| compound | symmetry | system | method | remark | result |
|---|---|---|---|---|---|
| interface between Re(0001) and LaInO3(010) | - | - | ML-r2SCAN+rVV10 with HSE06 band edges | - | Schottky barrier Φn 1.55 eV |
| junction between In0.4375Al0.5625As0.6875Sb0.3125 and In0.625Ga0.375As0.5625Sb0.4375, pseudomorphic on InP0.9375Sb0.0625(110) | - | - | ML-HSE06 + SOC | this method failed a lab check | barrier height for holes going from In0.4375Al0.5625As0.6875Sb0.3125 to In0.625Ga0.375As0.5625Sb0.4375 -0.45 eV |
| rock-salt MgO(100) on trigonal SrMg2N2(0001) | - | - | ML-r2SCAN+rVV10 with HSE06 band edges | - | barrier height for holes going from MgO to SrMg2N2 -2.60 eV |
| InIr4O8 | No. 216 | - | ML-r²SCAN | - | estimated Eg 0.00 eV |
| HfTi2N | Cmmm | neutral Hf vacancy, Hf-rich | ML-PBEsol | - | energy of formation 4.46 eV |
| bcc chromium | - | isolated Bi impurity | ML-r²SCAN | - | solution enthalpy referenced to the pure solute element 2.97 eV |
| Fr2NaCeBr6 | No. 225 | - | ML-r2SCAN+U+rVV10 | - | average electron effective mass 37 mₑ |
| Mn2IBrCl2 | R3m | - | ML-r2SCAN+U+rVV10 | - | estimated Eg 2.94 eV |
| Cmcm HfTe5(010) on I41/a BaAu2O4(100) | - | - | ML-r2SCAN+rVV10 with HSE06 band edges | this method failed a lab check | Schottky barrier Φn 0.97 eV |
| nickel-boron glass (25 at.% Ni and 75 at.% B, ρ = 2.123 g/cm³) | - | - | ML-r2SCAN+rVV10 | a learned potential made the glass | E 217 GPa |
| junction between InGaP (In fraction 0.1875) and GaAs0.25P0.6875Sb0.0625, pseudomorphic on AlP(001) | - | - | ML-HSE06 + SOC | this method failed a lab check | barrier height for holes going from In0.1875Ga0.8125P to GaAs0.25P0.6875Sb0.0625 -0.36 eV |
| Li6Zn3Si3O4P4F4 | No. 82 | temperature: 300 | ML-r²SCAN | - | mean κ_lat at 300 K with no phonon–isotope scattering (r2SCAN phonon BTE) 4.4 W/m·K |
| BaWF6 | No. 12 | (10-1) surface plane, from the bulk band edges | ML-HSE06 | - | ionisation energy 6.08 eV |
| Hg2GeO4 | No. 148 | - | ML-r²SCAN | - | modulus of rigidity 14.2 GPa |
| aluminum silicon calcium oxynitride glass (Al0.57Si0.26Ca0.17O0.94N0.403) | - | - | ML-r²SCAN | a learned potential made the glass | static dielectric constant ε0 9.2 |
| PbHf4SnN3 | No. 160 | (11-20) surface plane | ML-RPBE | - | adsorption energy of atomic carbon at the GGA-RPBE level 2.42 eV |
| Cd3Si3O2 | Pm | - | ML-r²SCAN | - | direction-averaged coefficient of linear thermal expansion (CLTE) at 300 K 10.4 10⁻⁶/K |
| aluminum zirconium oxynitride glass (Al0.84Zr0.16O0.678N0.601) | - | - | ML-r2SCAN+rVV10 | a learned potential made the glass | formation energy per atom -2.34 eV per atom |
| CuRu | No. 51 | copper vacancy (V_Cu) diffusion, path: the easiest | ML-r2SCAN on a learned potential's paths | - | E_mig 0.87 eV |
| ZnIrTe | No. 216 | (110) surface plane | ML-r²SCAN | - | work function Φ 4.55 eV |
| HfZrTiSi4USe | No. 38 | - | ML-r²SCAN | - | K0 121 GPa |
| TiCo3 | No. 221 | (110) surface plane | ML-r²SCAN | - | work function Φ 4.31 eV |
| Th2SiC | No. 194 | - | ML-HSE06 | - | estimated Eg 0.00 eV |
| YWC2 | No. 62 | W_Y + Y_W antisite pair, charge: 0 | ML-r²SCAN | - | close anti-site pair energy 3.99 eV |